Output of a DFT surrogate for known or invented materials (not simulated directly).

compound	functional	remark	effective work function [eV]
a-HfO2–crystalline MoNb interface	ML-DFT-r2SCAN	a learned potential made the glass; this method failed a lab check	3.89
crystalline Ru3Nb on amorphous HfO2	ML-DFT-r2SCAN	a learned potential made the glass; this method failed a lab check	4.28
a-HfO2–crystalline Co interface	ML-DFT-r2SCAN	a learned potential made the glass; this method failed a lab check	4.46
a-HfO2–Pt3Nb interface, with 2 O/nm² at the interface	ML-DFT-r2SCAN	a learned potential made the glass; this method failed a lab check	4.83
a-ZrO2–Fe3Ti interface	ML-DFT-r2SCAN	a learned potential made the glass; this method failed a lab check	4.00
a-ZrO2–crystalline AlOs interface	ML-DFT-r2SCAN	a learned potential made the glass; this method failed a lab check	4.02
crystalline Zr3TiN4 on amorphous HfO2	ML-DFT-r2SCAN	a learned potential made the glass; this method failed a lab check	3.45
IrZn on amorphous Al2O3	ML-DFT-r2SCAN	a learned potential made the glass; this method failed a lab check	4.07
a-Al2O3–crystalline WLuN2 interface	ML-DFT-r2SCAN	a learned potential made the glass; this method failed a lab check	4.33
crystalline TaWN2 on amorphous ZrO2	ML-DFT-r2SCAN	a learned potential made the glass; this method failed a lab check	4.40
a-Al2O3–HfZr interface	ML-DFT-r2SCAN	a learned potential made the glass; this method failed a lab check	3.69
a-ZrO2–FeSi3 interface, with 2 O/nm² at the interface	ML-DFT-r2SCAN	a learned potential made the glass; this method failed a lab check	3.96
a-HfO2–Rh3Ir interface	ML-DFT-r2SCAN	a learned potential made the glass; this method failed a lab check	4.69
Zr3Bi on amorphous HfO2	ML-DFT-r2SCAN	a learned potential made the glass; this method failed a lab check	3.47
crystalline ZrTi on amorphous HfO2 with 2 O/nm² between them	ML-DFT-r2SCAN	a learned potential made the glass; this method failed a lab check	3.56
a-HfO2–crystalline Ta3NbN4 interface	ML-DFT-r2SCAN	a learned potential made the glass; this method failed a lab check	4.62